Sr5(PO4)3F (strontium fluorapatite) (P63/m, No. 176), temperature: 300 by ML-DFT-r2SCAN -> directionally averaged lattice thermal conductivity κl at 300 K for a monoisotopic composition (Peierls–Boltzmann equation, r2SCAN) 1.26 W/m·K
Li2TeO4 (P4122) by ML-DFT-r2SCAN -> directionally averaged lattice thermal conductivity κl at 300 K for a monoisotopic composition (Peierls–Boltzmann equation, r2SCAN) 4.2 W/m·K
Ba4SiSb4 (P42/nmc, No. 137) by ML-r²SCAN+rVV10 -> directionally averaged lattice thermal conductivity κl at 300 K for a monoisotopic composition (Peierls–Boltzmann equation, r2SCAN) 1.39 W/m·K
Tl5In5P10Se18S12 (P1) by ML-r²SCAN+rVV10 -> directionally averaged lattice thermal conductivity κl at 300 K for a monoisotopic composition (Peierls–Boltzmann equation, r2SCAN) 0.36 W/m·K
La2CuInSe5 (Cmc21), at 300 K by ML-DFT-r2SCAN -> κL (isotopically pure) 1.24 W/m·K
Co7AlO12 (R-3, No. 148), at 300 K by ML-DFT-r2SCAN -> κL (isotopically pure) 48 W/m·K
Nb9O21(PO4) (C2, No. 5), at 300 K by ML-DFT-r2SCAN -> κL (isotopically pure) 3.5 W/m·K
Ba3La2Y4O12 (Pnma, No. 62), at 300 K by ML-DFT-r2SCAN -> κL (isotopically pure) 1.73 W/m·K
Mg3CdS4 (P-43m) by ML-DFT-r2SCAN -> directionally averaged lattice thermal conductivity κl at 300 K for a monoisotopic composition (Peierls–Boltzmann equation, r2SCAN) 13.3 W/m·K
Ca2Mg2V4Se7S7 (Cc, No. 9), at 300 K by ML-r²SCAN+U -> κL (isotopically pure) 0.57 W/m·K
SrTe3Ru3S6 (P-6, No. 174), at 300 K by ML-DFT-r2SCAN -> κL (isotopically pure) 1.65 W/m·K
Li2Ga3AgTeSe5 (C2, No. 5) by ML-DFT-r2SCAN -> directionally averaged lattice thermal conductivity κl at 300 K for a monoisotopic composition (Peierls–Boltzmann equation, r2SCAN) 2.41 W/m·K